Machine-learning estimates, not calculations

With ML-estimated r2SCAN, we obtain for interstitial bromine diffusion in Y3Al5O12 (Ia-3d) (garnet, charge +3) a migration barrier of 1.41 eV.
Calculations on diffusing Sb interstitials [+3] in CaF2 (fluorite-type) with surrogate r2SCAN yield a migration barrier of 2.08 eV.
With estimated r2SCAN, we obtain for interstitial H atoms with charge -1 in MoS2 (P63/mmc) (bulk 2H) a migration barrier of 0.77 eV.
With ML-HSE06, we obtain for Bi(C) diffusing via V(C) in charge state +1 in C (Fd-3m) (diamond-cubic) a migration energy of 11.53 eV.
With estimated HSE06, we obtain for vacancy-mediated Mo_C (V_C partner) with charge -2 in 3C-SiC a migration barrier of 4.37 eV.
With ML-estimated r2SCAN, we obtain for Ti in interstitial configuration in the +4 charge state in AlN (wurtzite) an energy barrier for diffusion (excluding formation) of 2.09 eV.
Calculations on the 0 state of Zr on the Zn site paired with a Zn vacancy in ZnS (zinc-blende) with surrogate r2SCAN yield a hopping barrier for long-range diffusion of 1.56 eV.
With estimated r2SCAN, we obtain for Sb on interstitial sites [-1] in ZrSiO4 (I41/amd) (zircon-type) a migration barrier of 0.48 eV.
Calculations on interstitial Y atoms carrying total charge +3 in Si2N2O (Cmc21) (orthorhombic) with ML-estimated r2SCAN yield a rate-limiting migration barrier of 1.29 eV.
With ML-predicted HSE06, we obtain for C_int^+2 in GeO2 (α-quartz) a migration enthalpy of 1.32 eV.
With ML-estimated r2SCAN, we obtain for O on Te moving with a neighbouring V_Te [+2] in zinc-blende ZnTe a long-range migration barrier of 1.56 eV.
Calculations on Se migration by the interstitial mechanism in GaSb (F-43m) (zinc-blende, charge 0) with estimated r2SCAN yield an energy barrier for diffusion (excluding formation) of 0.85 eV.
With estimated HSE06, we obtain for selenium hopping via vacancies in MgO (Fm-3m) (rock-salt, on O's site, paired with a vacancy of O, charge +2) a rate-limiting migration barrier of 2.87 eV.
Calculations on Te migration by the vacancy mechanism in Au (Fm-3m) (fcc, on Au's site, paired with a vacancy of Au) with ML-predicted r2SCAN yield a migration energy of 0.75 eV.
With ML-r2SCAN, we obtain for F on the W site paired with a W vacancy in bcc W a diffusion barrier of 1.57 eV.
Calculations on vacancy-mediated Cl diffusion in GaN (P63mc) (wurtzite, on N's site, paired with a vacancy of N, charge +3) with ML-predicted HSE06 yield a hopping barrier for long-range diffusion of 4.05 eV.